According to ML-r²SCAN, Ca6Mg4Al7Zn7 [R-3m] has an imaginary part of the interband dielectric function at 0.75 eV of 53. According to ML-r²SCAN, CaCu5Sn2 [C2/m] has an imaginary part of the interband dielectric function at 0.75 eV of 44.5. According to ML-r2SCAN+rVV10, SbZr4S8 [R-3m] has an imaginary part of the interband dielectric function at 0.75 eV of 3.92. At the ML-r²SCAN level, Mg2HfPd8 [C2/m] shows an imaginary part of the interband dielectric function at 0.75 eV of 49.5. According to ML-r²SCAN, TlSc3Al8 [P3m1] has an imaginary part of the interband dielectric function at 0.75 eV of 61. At the ML-r²SCAN level, PuZn2Mo2Au3 [Immm] shows an imaginary part of the interband dielectric function at 0.75 eV of 48.4. At the ML-r²SCAN level, Y4Ge2C [Cmce] shows an imaginary part of the interband dielectric function at 0.75 eV of 16.8. According to ML-r2SCAN+rVV10, La18As3PtC12Se2 [P-6] has an imaginary part of the interband dielectric function at 0.75 eV of 8.4. According to ML-r²SCAN, Ta3MoNi2B4 [Amm2] has an imaginary part of the interband dielectric function at 0.75 eV of 39.3. At the ML-r²SCAN level, HfZn52In6Fe4 [F-43m] shows an imaginary part of the interband dielectric function at 0.75 eV of 86. At the ML-r²SCAN level, Rh2Mg3Ga3 [Pm] shows an imaginary part of the interband dielectric function at 0.75 eV of 41.7. According to ML-r²SCAN, ScSn2GeAu2 [Fddd] has an imaginary part of the interband dielectric function at 0.75 eV of 67. According to ML-r²SCAN, ScNbC2 [R-3m] has an imaginary part of the interband dielectric function at 0.75 eV of 31.2. At the ML-r²SCAN level, ZrRh5Si [C2/c] shows an imaginary part of the interband dielectric function at 0.75 eV of 63. According to ML-r²SCAN, Sr2Pd3InGe4 [P-4m2] has an imaginary part of the interband dielectric function at 0.75 eV of 39.4. At the ML-r²SCAN level, TiFe3Cu2Pt2 [I4/m] shows an imaginary part of the interband dielectric function at 0.75 eV of 44.7. According to ML-r²SCAN, AlZnGe6Mo4 [R-3] has an imaginary part of the interband dielectric function at 0.75 eV of 18.9. According to ML-r2SCAN+rVV10, Pb2Sr4Cs3F2 [I4/mmm] has an imaginary part of the interband dielectric function at 0.75 eV of 3.60. According to ML-r²SCAN, Ca8YAl2InRh2Au2 [P4mm] has an imaginary part of the interband dielectric function at 0.75 eV of 45.8. According to ML-r²SCAN, CaAgSn6 [R-3] has an imaginary part of the interband dielectric function at 0.75 eV of 110. At the ML-r2SCAN+rVV10 level, La5AsSe4 [I4/mmm] shows an imaginary part of the interband dielectric function at 0.75 eV of 3.89. According to ML-r²SCAN, Zr2MnGa [C2/m] has an imaginary part of the interband dielectric function at 0.75 eV of 47.9. According to ML-r²SCAN, Ta2RuSi2 [Cm] has an imaginary part of the interband dielectric function at 0.75 eV of 42.8. At the ML-r²SCAN level, RhCo3ZnB3 [Pmmm] shows an imaginary part of the interband dielectric function at 0.75 eV of 38.3. At the ML-r²SCAN level, In3Y3Sn [R-3] shows an imaginary part of the interband dielectric function at 0.75 eV of 53. At the ML-r²SCAN level, ZrNiCu2 [P4/mmm] shows an imaginary part of the interband dielectric function at 0.75 eV of 34.9. According to ML-r²SCAN, Sr3Pt2Ag4 [C2/m] has an imaginary part of the interband dielectric function at 0.75 eV of 17.6. At the ML-r2SCAN+rVV10 level, KMnTa2 [I-4m2] shows an imaginary part of the interband dielectric function at 0.75 eV of 22.0. According to ML-r²SCAN, La3Co3Bi4 [I-43d] has an imaginary part of the interband dielectric function at 0.75 eV of 26.3. According to ML-r2SCAN+rVV10, La5Ga2Te2 [Cmce] has an imaginary part of the interband dielectric function at 0.75 eV of 32.2. According to ML-r²SCAN, BaPd2Al2 [P4/mbm] has an imaginary part of the interband dielectric function at 0.75 eV of 36.9. At the ML-r²SCAN level, Ba3Pb4Ge2 [P-3m1] shows an imaginary part of the interband dielectric function at 0.75 eV of 22.4.